Approximate values from a learned model for known or invented materials.

We ran ML-DFT (r2SCAN) on GaSnTaO6 (No. 163) and found that its vibrational free energy (100 K) is 69.6 meV/atom.

We ran ML-DFT (r2SCAN) on Mg2SrO3 (No. 164) and found that its vibrational free energy (100 K) is 58.0 meV/atom.